Estimated by a model fitted to DFT

crystal  space group  case  theory  remark  result
3C-SiC  F-43m  Be on C's site next to Ge on C's site  surrogate HSE  -  association energy for Be_C′′ + Ge_C× ⇌ (Be_C-Ge_C)′′ (energy cost of separating the pair) -0.06 eV
diamond cubic silicon  Fd3̄m  interstitial vanadium atom next to an interstitial vanadium atom  ML-HSE  -  association energy for vanadiumᵢ× + vanadiumᵢ× ⇌ (vanadiumᵢ-vanadiumᵢ)× (energy cost of separating the pair) 1.5 eV
zirconium silicate (ZrSiO₄)  I4₁/amd  Si-site Zn next to an O vacancy (ZnSi–VO)  estimated HSE  shallow levels aren't counted  E(0/+1) - E_VBM 0.89 eV
beta-Ga2O3  C2/m  vacancy of O next to interstitial N  surrogate HSE  shallow levels aren't counted  E(−1/+1) - E_VBM 3.59 eV
InGaZnO4  P2/m  Sr on Zn's site next to a vacancy of Zn, an ordered alloy  ML-HSE  shallow levels aren't counted  E(−2/+1) - E_VBM 1.31 eV
hafnium oxide (HfO₂)  Pca2₁  Hf-site Cu next to O-site Se (CuHf–SeO)  ML-HSE  -  association energy for Cu_Hf• + Se_O•••• ⇌ (Cu_Hf-Se_O)••••• (energy cost of separating the pair) 4.18 eV
monoclinic zirconia  -  O-site F next to an O interstitial (F_O–Oᵢ)  estimated HSE  -  association energy for F_O• + Oᵢ′′ ⇌ (F_O-Oᵢ)′ (energy cost of separating the pair) 1.12 eV
zinc blende Si₀.₅Ge₀.₅  -  Si-site C next to Ge-site S (CSi–SGe), an ordered alloy  surrogate HSE  shallow levels aren't counted  E(0/+1) - E_VBM 0.52 eV
rutile (titanium dioxide)  -  Ti-site Hf next to Ti-site Ni (HfTi–NiTi)  ML-estimated HSE  -  association energy for neutral defects (energy cost of separating the pair) -0.03 eV
alpha-alumina  R3̄c  Al-site Fe next to an interstitial Cr atom (Fe_Al–Crᵢ)  estimated HSE  shallow levels aren't counted  E(−1/0) - E_VBM 5.7 eV
zinc blende gallium phosphide  F4̄3m  P-site S next to P-site Se (SP–SeP)  ML-HSE  -  association energy for S_P• + Se_P• ⇌ (S_P-Se_P)•• (energy cost of separating the pair) -0.34 eV
zinc oxide (ZnO)  P6₃mc  interstitial S diffusion, wurtzite, 4+ charge state  ML-predicted r²SCAN  -  migration barrier 1.63 eV
LiTaO3  R3c  Br migration by the interstitial mechanism, rhombohedral, charge +1  surrogate r²SCAN  -  migration barrier 1 eV
indium oxide (In₂O₃)  Ia3̄  interstitial Ti diffusion, bixbyite, 3+ charge state  ML-predicted HSE  -  migration barrier 1.47 eV
2H-tungsten disulfide  -  W-site Cu next to W-site Ta (CuW–TaW)  ML-estimated HSE  shallow levels aren't counted  E(−1/0) - E_VBM 0.16 eV
zinc-blende InP  F-43m  Na on In's site next to a vacancy of P  ML-HSE  -  association energy for neutral defects (energy cost of separating the pair) 2.55 eV
carbon (C)  Fd3̄m  substitutional S next to an interstitial O atom (S_C–Oᵢ)  ML-estimated HSE  -  association energy for neutral defects (energy cost of separating the pair) 4.39 eV
cadmium telluride (CdTe)  F4̄3m  vacancy-mediated Mo diffusion on the Cd sublattice, zinc-blende, neutral charge state  surrogate r²SCAN  -  migration barrier 1.64 eV
zinc blende gallium arsenide  -  Ga-site Sr next to an interstitial Ni atom (Sr_Ga–Niᵢ)  ML-HSE  -  association energy for Sr_Ga′ + Niᵢ• ⇌ (Sr_Ga-Niᵢ)× (energy cost of separating the pair) 0.56 eV
Cu2O  Pn-3m  vacancy of O next to interstitial N  estimated HSE  -  association energy for Fermi level in the middle of the gap (energy cost of separating the pair) 0.96 eV
HfZrO4  Pc  La on Zr's site next to interstitial Cu, an ordered alloy  ML-HSE  shallow levels aren't counted  E(0/+1) - E_VBM 2.47 eV
2H-molybdenum disulfide  -  Mo-site Re next to an interstitial Na atom (Re_Mo–Naᵢ)  estimated HSE  shallow levels aren't counted  E_CBM - E(0/+1) 0.06 eV
germanium (Ge)  Fd3̄m  interstitial Ru diffusion, diamond-cubic, 2+ charge state  ML-predicted HSE  -  migration barrier 0.98 eV
boron nitride (BN)  F4̄3m  N-site S next to an interstitial vanadium atom  surrogate HSE  shallow levels aren't counted  E(0/+1) - E_VBM 4.13 eV
wurtzite AlN  P63mc  Li on Al's site next to interstitial O  surrogate HSE  -  association energy for Li_Al• + Oᵢ• ⇌ (Li_Al-Oᵢ)•• (energy cost of separating the pair) 1.61 eV
hafnon (hafnium silicate)  -  Hf-site Al next to Hf-site Ga (AlHf–GaHf)  estimated HSE  shallow levels aren't counted  E(−1/0) - E_VBM 1.2 eV
AlAs  F-43m  Ta migration by the interstitial mechanism, zinc-blende, charge +1  ML-predicted HSE  -  migration barrier 1.67 eV
disilicon dinitride oxide (Si₂N₂O)  Cmc2₁  Si-site Nb next to an interstitial H atom (Nb_Si–Hᵢ)  ML-predicted HSE  shallow levels aren't counted  E(−1/0) - E_VBM 4.48 eV
wurtzite GaN  P63mc  P on N's site next to Re on Ga's site  ML-estimated HSE  shallow levels aren't counted  E(+1/+2) - E_VBM 1.59 eV
rutile tin dioxide  P4₂/mnm  O vacancy next to an interstitial Be atom (V_O–Beᵢ)  ML-predicted HSE  -  association energy for Fermi level at the conduction band minimum (energy cost of separating the pair) 0.55 eV
α-quartz silica  P3₂21  Si-site Mg next to Si-site Re (MgSi–ReSi)  ML-estimated HSE  shallow levels aren't counted  E(−1/0) - E_VBM 3.39 eV
magnesium oxide (MgO)  Fm3̄m  interstitial Sr diffusion, rock-salt, 2+ charge state  surrogate r²SCAN  -  migration barrier 1.88 eV